Within ML-r2SCAN with HSE06 band edges, W substituting for Nb (W_Nb) in Nb2BaO6 [Pbam] (remark: further charges may be stable) is found to have a (0/−) thermodynamic transition level above the valence band edge of 3.90 eV.
VCs2F4 [P2_1] was studied in ML-r2SCAN+U (remark: without LO-TO splitting), where its highest Γ-point phonon frequency equals 454 1/cm.
Within ML-r2SCAN+rVV10, the (111) surface of P2BiZnCl6 [Fm-3m] is found to have an ionization energy of 6.33 eV.
Fe3Os on amorphous SiO2 was studied in ML-r2SCAN meta-GGA (remark: a learned potential made the glass; this method failed a lab check), where its EWF equals 4.32 eV.